compound  symmetry  functional  N(EF) [per eV per atom]
NiPd4Zn  P4/mmm  ML-DFT-r2SCAN  0.52
Ca2La3Pd4  P21/c  ML-DFT-r2SCAN  0.66
Er2Au5Zn4  Immm  ML-DFT-r2SCAN  0.36
Ca3N2Si2  P21/m  ML-r2SCAN+rVV10  0.13
Au4Ca2RhTi3  Cm  ML-DFT-r2SCAN  0.63
Mg3W2Zn7  R-3m  ML-DFT-r2SCAN  0.32
Li2MnPd24Zn10  I-4m2  ML-DFT-r2SCAN  0.41
CaYCr2Cu2S8  I-42m  ML-DFT-r2SCAN  0.35